Neural-network predictions:

ML-r2SCAN run on EuMoO4F (space group P21/c), Eu and Mo on each other's sites, charge: 0 finished: energy to exchange two nearby atoms = 4.96 eV
ML-r²SCAN, without spin-orbit coupling, over all directions run on orthorhombic NaGdCr4S8 (space group Pmn21) finished: mean electron effective mass = 1.66 electron masses